Predictions of a model fitted to DFT (not calculations).

When Pt5OsP in P4/mmm is calculated with ML-r2SCAN, the bulk resistivity at room temperature is 35.1 μΩ cm.

When AsCrRuV in F-43m is calculated with ML-r2SCAN, the intraband plasma frequency is 1.96 eV.

When a-Si0.39C0.25N0.2B0.16 (ρ = 2.525 g/cm³) is calculated with ML-r2SCAN (remark: a learned potential made the glass), the static relative permittivity εr is 11.6.

When a-Lu0.66S0.34 is calculated with ML-r2SCAN+rVV10 (remark: a learned potential made the glass), the mass density ρm is 9.79 g/cm³.

We ran an ML model of a learned potential on a-Ga0.37S0.63 and found that its ρ_mass is 3.19 g/cm³.

We ran ML-r2SCAN+rVV10 on the (113) surface plane of AsNNiSr2 in P4/mmm and found that its surface energy per unit area is 0.99 J m⁻².

We ran ML-r2SCAN+rVV10 on a bilayer of HfOCl (remark: this method failed a lab check) and found that its work of separation W_sep is 0.243 J m⁻².

When Cs2Na2HfO4 in P1 is calculated with ML-r2SCAN+U+rVV10 (remark: without LO-TO splitting), the ω_max(Γ) is 709 cm^-1.

When Sr (001) bonded to MgWO4 (010) (wolframite structure) is calculated with ML-r2SCAN+rVV10 (remark: this method failed a lab check), the W_sep is 1.10 J m⁻².

We ran ML-r2SCAN+rVV10 on the (10-11) surface plane of As3Au in R-3m and found that its surface energy per unit area is 0.55 J m⁻².

When EuNa10Sn12 in I-43m is calculated with ML-HSE06, the predicted energy band gap is 0.81 eV.

We ran ML-r2SCAN+rVV10 on a film of Pnma SrGd2O4 (001) on Fd-3m Si (110) (remark: this method failed a lab check) and found that its W_sep is 1.56 J m⁻².

When CeO2ScSe in P4mm (T = 300 K) is calculated with ML-r2SCAN, the phonon thermal conductivity of the isotopically pure crystal is 7.5 W/mK.

When Al (100)/1L ZrS3 is calculated with ML-r2SCAN+rVV10, the rigid work of separation is 0.70 J m⁻².

We ran ML-HSE06+SOC on In0.25Ga0.75As0.75Sb0.25/ZnSe0.8125Te0.1875 on GaAs(001) (remark: this method failed a lab check) and found that its valence band lineup (In0.25Ga0.75As0.75Sb0.25 measured from ZnSe0.8125Te0.1875) is 1.04 eV.

We ran ML-HSE06+SOC on InAs0.1875P0.8125/In0.625Ga0.375As0.625Sb0.375 on GaAs(001) (remark: this method failed a lab check) and found that its conduction band lineup (In0.625Ga0.375As0.625Sb0.375 measured from InAs0.1875P0.8125) is -0.04 eV.

When Br2CaCl2Sr in Cmm2 is calculated with ML-r2SCAN, the E_f is -2.59 eV per atom.

We ran ML-r2SCAN on Re in Mo at 750 K and found that its Gibbs energy of GB segregation is -0.28 eV.

We ran ML-r2SCAN with HSE06's shift on amorphous Si58Zr42 oxide (remark: a learned potential made the glass; this method failed a lab check) and found that its predicted optical band gap (Tauc) is 5.69 eV.

When the In0.4375Ga0.5625As0.4375Sb0.5625–AlGaSb (Al fraction 0.375) heterointerface grown on In0.125Al0.875Sb(001) is calculated with ML-HSE06+SOC (remark: this method failed a lab check), the valence band lineup (In0.4375Ga0.5625As0.4375Sb0.5625 measured from Al0.375Ga0.625Sb) is 0.01 eV.

We ran ML-r2SCAN+rVV10 on amorphous Si66Mg34 oxynitride with 45% N (remark: a learned potential made the glass) and found that its formation energy is -2.09 eV per atom.

When HgReSi3 in I4mm is calculated with ML-r2SCAN, the K0 is 128 GPa.

We ran ML-r2SCAN on Ga2Fe2Hf3Sn2O16 in C2/m and found that its K0 is 190 GPa.

We ran ML-r2SCAN+rVV10 on GaNi6PaSb2 in P4/mbm and found that its modulus of rigidity (G) is 48.9 GPa.

When C12H44Br6K6O4 in P-1 is calculated with ML-HSE06, the predicted energy band gap is 6.08 eV.

We ran ML-r2SCAN on Ca4Mg4TeSe7 in P2/c and found that its modulus of rigidity (G) is 37.1 GPa.

We ran ML-r2SCAN+rVV10 on Pt3Sn (111) bonded to VC (001) (rock salt structure) (remark: this method failed a lab check) and found that its W_sep is 2.19 J m⁻².

When GeNdSc in I4/mmm is calculated with ML-r2SCAN, the modulus of rigidity (G) is 48.0 GPa.

We ran ML-r2SCAN on Ir with N in solid solution (500 K) and found that its Gibbs energy of GB segregation is -1.21 eV.

We ran ML-r2SCAN+rVV10 on a-B0.47Si0.32C0.21 (ρ = 2.855 g/cm³) (remark: a learned potential made the glass) and found that its E is 288 GPa.

When Sr7Li16Mg16Ga16F in R-3m is calculated with ML-r2SCAN, the predicted energy band gap is 0.00 eV.

When a-Sb0.38Te0.27Se0.35 is calculated with ML-r2SCAN+rVV10 (remark: a learned potential made the glass), the E is 20.0 GPa.